| formula | symmetry | theory | predicted band gap [eV] |
|---|---|---|---|
| Sc4Mn3Ni5Sn3Rh5 | Pmn21 | ML-r²SCAN | 0.00 |